Estimated by a model fitted to DFT

ML-estimated r2SCAN+rVV10 run on Ir(111)/4H-type SiC(10−10) (remark: this method failed its lab check) finished: work of separation = 3.53 J/m²
ML-estimated r2SCAN+rVV10 run on Fm-3m TiN(100) on P2/c ZnWO4(111) (remark: this method failed a lab check: work of separation) finished: work of separation = 1.04 J/m²
ML-estimated r2SCAN+rVV10 run on Imm2 Cu2GeTe3(101) on F-43m ZnS(111)A (remark: this method failed a lab check: work of separation) finished: work of separation = 0.69 J/m²
ML-estimated r2SCAN+rVV10 run on Pnnm CuSe2(101) on Fm-3m ThP(100) finished: work of separation = 1.79 J/m²
ML-estimated r2SCAN+rVV10 run on Im-3m Li(111) on P6_3/mmc WSe2(0001) (remark: this method failed a lab check: work of separation) finished: work of separation = 0.79 J/m²
ML-estimated r2SCAN+rVV10 run on Fm-3m Cu(100) on P2_1/c Pd7Se2(10-1) finished: work of separation = 2.99 J/m²
ML-estimated r2SCAN+rVV10 run on P-3m1 MgBr2(0001) on F-43m CdTe(100) finished: work of separation = 0.18 J/m²
ML-estimated r2SCAN+rVV10 run on P2_1/m TaSe3(10-2) on Fd-3m C(110) (remark: this method failed a lab check: work of separation) finished: work of separation = 1.2 J/m²
ML-estimated r2SCAN+rVV10 run on P63/mmc Os(0001) on P63/mcm Y5Ge3(0001) finished: work of separation = 3.63 J/m²
ML-estimated r2SCAN+rVV10 run on Fm-3m LaMg3(110) on P-31m Ta2N(10-10) finished: work of separation = 2.94 J/m²
ML-estimated r2SCAN+rVV10 run on P6/mmm ZrB2(10-11) on R-3 CaSnO3(0001) (remark: this method failed a lab check: work of separation) finished: work of separation = 0.76 J/m²
ML-estimated r2SCAN+rVV10 run on Cmcm TaB(010) on Fm-3m NiSi2(110) finished: work of separation = 4.19 J/m²
ML-estimated r2SCAN+rVV10 run on Pm-3m NbRh3(100) on P6_3/mmc PtSb(10-10) finished: work of separation = 2.91 J/m²
ML-estimated r2SCAN+rVV10 run on Fm-3m Fe3Al(110) on Pnma CaSnO3(001) (remark: this method failed a lab check: work of separation) finished: work of separation = 2.94 J/m²
ML-estimated r2SCAN+rVV10 run on Pm-3m CuAu3(111) on Fm-3m Al(110) finished: work of separation = 2.52 J/m²
ML-estimated r2SCAN+rVV10 run on P-4m2 InGaAs2(100) [zincblende (110)] on C2/m Ga2O3(100) finished: work of separation = 0.41 J/m²
ML-estimated r2SCAN+rVV10 run on V(110)/YB2(10−11) (remark: this method has passed no lab check, and failed one on pairs that react) finished: work of separation = 3.74 J/m²
ML-estimated r2SCAN+rVV10 run on P63/mmc PdTe(10-10) on Im-3m Nb(110) finished: work of separation = 3.05 J/m²
ML-estimated r2SCAN+rVV10 run on P6_3/mmc TaS2(0001) on R-3m B6P(0001) (remark: this method failed a lab check: work of separation) finished: work of separation = 2.14 J/m²
ML-estimated r2SCAN+rVV10 run on Im-3m Li(100) on C2/m Ta2Te3(20-1) finished: work of separation = 1.38 J/m²
ML-estimated r2SCAN+rVV10 run on P-3m1 CaMg2As2(0001) on Pnma BeAl2O4(100) finished: work of separation = 1.79 J/m²
ML-estimated r2SCAN+rVV10 run on Tl(0001)/ε-TaN-type TaN(10−11) (remark: this method has passed no lab check, and failed one on pairs that react) finished: work of separation = 1.39 J/m²
ML-estimated r2SCAN+rVV10 run on Cu3Au(111)/LiCl(110) (remark: this method failed a lab check: a work of adhesion's change between two substrates) finished: work of separation = 0.44 J/m²
ML-estimated r2SCAN+rVV10 run on Im-3m V(110) on Pbcn Rh2S3(010) (remark: this method failed a lab check: work of separation) finished: work of separation = 4.32 J/m²
ML-estimated r2SCAN+rVV10 run on Fm-3m Ag(100) on P4_2/mnm NiF2(101) (remark: this method failed a lab check: work of separation) finished: work of separation = 0.71 J/m²
ML-estimated r2SCAN+rVV10 run on F-43m SiGe(110) on Pnma Sb2Se3(101) finished: work of separation = 0.86 J/m²
ML-estimated r2SCAN+rVV10 run on I4/mmm WSi2(001) on F-43m TbNiSb(110) (remark: this method failed a lab check: work of separation) finished: work of separation = 2.51 J/m²
ML-estimated r2SCAN+rVV10 run on Fm-3m Al(100) on P6_322 Ni3N(10-11) finished: work of separation = 4.49 J/m²
ML-estimated r2SCAN+rVV10 run on Fm-3m Ni(111) on P63/mmc Tc(10-11) finished: work of separation = 5.23 J/m²
ML-estimated r2SCAN+rVV10 run on P6_3/mcm Hf5Ge3(0001) on P-6m2 InSe(0001) (remark: this method failed a lab check: work of separation) finished: work of separation = 2.02 J/m²
ML-estimated r2SCAN+rVV10 run on Pbcn Mo2C(010) on P6_3/mmc Tc(10-10) finished: work of separation = 4.99 J/m²
ML-estimated r2SCAN+rVV10 run on R-3c LaCuO3(01-12) on P-42_1c Pd4S(110) finished: work of separation = 2.64 J/m²